# Properties predicted by machine learning for materials that may not exist (not first-principles results)

Hf3Si2 on O-terminated diamond(111) by ML-DFT-r2SCAN => interfacial energy γ -5.72 J m-2
MgIn/diamond (100) by ML-DFT-r2SCAN => interfacial energy γ 3.91 J m-2
YGa/O-terminated diamond (100) by ML-DFT-r2SCAN => interfacial energy γ -5.53 J m-2
ScRh3/O-terminated diamond (100) by ML-DFT-r2SCAN => interfacial energy γ -3.41 J m-2